Crystal  Method  Remark  Result
AlInAs2 (100) (P-4m2) [zincblende (110)] on top of Ca3PN (110) (Pm-3m), coincidence cell 2  ML-r2SCAN+rVV10 with HSE06 band edges  -  valence band offset ΔEv (positive if lower in Ca3PN) -0.68 eV
PbF2 (111) (Fm-3m) on top of Sb2Te3 (0001) (R-3m), coincidence cell 2  ML-r2SCAN+rVV10 with HSE06 band edges  -  valence band offset ΔEv (positive if lower in Sb2Te3) -2.64 eV
Sr2B2O5 (001) (P2_1/c) on top of Al2O3 (01-12) (R-3c)  ML-r2SCAN+rVV10 with HSE06 band edges  -  valence band offset ΔEv (positive if lower in Al2O3) -0.06 eV
F-43m NdPdBi(110) on 4H SiC(11-20)  ML-r2SCAN+rVV10 with HSE06 band edges  4f levels left out  valence band offset ΔEv (positive if lower in SiC) 1.73 eV